amorphous Si10As2Te74Se14; ML-r2SCAN+D3 (remark: a learned potential made the glass); estimated bandgap without tail states: 1.0 eV
amorphous Al52Ga48 oxide; ML-r2SCAN (remark: a learned potential made the glass); estimated bandgap energy with band tails included: 3.5 eV
a-Al-Si-Sc-Sr-O (cation ratio Al:Si:Sc:Sr = 64:17:12:7); ML-HSE06 (remark: a learned potential made the glass); estimated bandgap energy with band tails included: 5.4 eV
a-Si$_{28.7}$Al$_{4.5}$Sc$_{4.1}$O$_{47.7}$N$_{15.1}$; ML-r2SCAN (remark: a learned potential made the glass); estimated bandgap energy with band tails included: 3.3 eV
amorphous Y-doped SiO$_2$ (12 cation % Y); ML-HSE06 (remark: a learned potential made the glass); estimated bandgap energy with band tails included: 6.1 eV
a-(Al$_{0.62}$Ga$_{0.38}$)$_2$O$_3$; ML-HSE06 (remark: a learned potential made the glass); estimated bandgap energy with band tails included: 4.7 eV
amorphous Si80Al20 oxide; ML-HSE06 (remark: a learned potential made the glass); estimated bandgap energy with band tails included: 6.1 eV
amorphous Si53Ta31Al16 oxynitride with 40% N; ML-r2SCAN (remark: a learned potential made the glass); estimated bandgap energy with band tails included: 2.5 eV
amorphous antimony-tellurium-selenium (12 at.% Sb, 23 at.% Te and 65 at.% Se); ML-HSE06 (remark: a learned potential made the glass); estimated bandgap without tail states: 1.4 eV
amorphous As22Ge13Se42Te23; ML-r2SCAN+D3 (remark: a learned potential made the glass); estimated bandgap without tail states: 1.4 eV
amorphous germanium-silicon-arsenic-tellurium (15 at.% Ge, 9 at.% Si, 15 at.% As and 61 at.% Te); ML-HSE06 (remark: a learned potential made the glass); estimated bandgap without tail states: 1.4 eV
amorphous germanium-antimony-tellurium (12 at.% Ge, 29 at.% Sb and 59 at.% Te); ML-HSE06 (remark: a learned potential made the glass); estimated bandgap without tail states: 1.2 eV
amorphous La47As35Ti18 oxynitride with 37% N; ML-r2SCAN (remark: a learned potential made the glass); estimated bandgap energy with band tails included: 2.5 eV
a-Al-Si-Sc-O (cation ratio Al:Si:Sc = 46:41:13); ML-r2SCAN (remark: a learned potential made the glass); estimated bandgap energy with band tails included: 4.3 eV
a-Ge$_{23.7}$Ta$_{7.9}$La$_{2.7}$O$_{54.5}$N$_{11.2}$; ML-HSE06 (remark: a learned potential made the glass); estimated bandgap energy with band tails included: 3.9 eV
amorphous Si56Y37Ti7 oxynitride with 15% N; ML-HSE06 (remark: a learned potential made the glass); estimated bandgap energy with band tails included: 3.9 eV
amorphous Ge32Sb18As10Te40; ML-HSE06 (remark: a learned potential made the glass); estimated bandgap without tail states: 1.2 eV
a-Si$_{25.7}$Mg$_{13.8}$O$_{50.8}$N$_{9.7}$; ML-r2SCAN (remark: a learned potential made the glass); estimated bandgap energy with band tails included: 3.6 eV
a-Si$_{21.8}$La$_{9.3}$Sc$_{7.8}$O$_{44.6}$N$_{16.5}$; ML-HSE06 (remark: a learned potential made the glass); estimated bandgap energy with band tails included: 4.4 eV
amorphous germanium-arsenic-tellurium-selenium (14 at.% Ge, 13 at.% As, 47 at.% Te and 26 at.% Se); ML-HSE06 (remark: a learned potential made the glass); estimated bandgap without tail states: 1.6 eV
amorphous Ge26Se74; ML-HSE06 (remark: a learned potential made the glass); estimated bandgap without tail states: 2.4 eV
a-Sr-Si-Ta-Y-O (cation ratio Sr:Si:Ta:Y = 44:26:18:12); ML-r2SCAN (remark: a learned potential made the glass); estimated bandgap energy with band tails included: 4.1 eV
a-Si$_{28.2}$Sc$_{5.6}$Ti$_{3.3}$O$_{45.9}$N$_{17}$; ML-HSE06 (remark: a learned potential made the glass); estimated bandgap energy with band tails included: 3.5 eV
a-La-Y-Si-Mg-O (cation ratio La:Y:Si:Mg = 62:26:7:5); ML-r2SCAN (remark: a learned potential made the glass); estimated bandgap energy with band tails included: 3.9 eV
amorphous gallium-arsenic-selenium (5 at.% Ga, 33 at.% As and 62 at.% Se); ML-HSE06 (remark: a learned potential made the glass); estimated bandgap without tail states: 2.1 eV
amorphous Si50Sc50 oxynitride with 28% N; ML-HSE06 (remark: a learned potential made the glass); estimated bandgap energy with band tails included: 4.3 eV
a-Ga-Ta-O (cation ratio Ga:Ta = 62:38); ML-r2SCAN (remark: a learned potential made the glass); estimated bandgap energy with band tails included: 3.7 eV
amorphous germanium-silicon-antimony-tellurium-selenium (16 at.% Ge, 15 at.% Si, 17 at.% Sb, 28 at.% Te and 24 at.% Se); ML-HSE06 (remark: a learned potential made the glass); estimated bandgap without tail states: 1.6 eV
a-Si-Y-Al-O (cation ratio Si:Y:Al = 51:37:12); ML-r2SCAN (remark: a learned potential made the glass); estimated bandgap energy with band tails included: 4.7 eV
amorphous gallium-silicon-antimony-tellurium-selenium (22 at.% Ga, 12 at.% Si, 12 at.% Sb, 35 at.% Te and 19 at.% Se); ML-HSE06 (remark: a learned potential made the glass); estimated bandgap without tail states: 1.8 eV
amorphous Sb21Te30Se49; ML-r2SCAN+D3 (remark: a learned potential made the glass); estimated bandgap without tail states: 1.0 eV
a-Si-Al-Ta-Y-O (cation ratio Si:Al:Ta:Y = 44:26:25:5); ML-HSE06 (remark: a learned potential made the glass); estimated bandgap energy with band tails included: 5.0 eV